# Predictions of a model fitted to DFT for possibly hypothetical materials (not calculations)

VCoBC (Cmcm), (010) surface by ML-r²SCAN -> work function Φ 4.7 eV
PdCu4Zn15 (No. 123), (113)-oriented surface by ML-r²SCAN -> work function Φ 4.6 eV
PuRu2Si2 (No. 139), (001)-oriented surface by ML-r²SCAN -> work function Φ 2.5 eV
Y2Cu3As4 (P4/nmm), (001) surface by ML-r2SCAN+rVV10 -> work function Φ 5.0 eV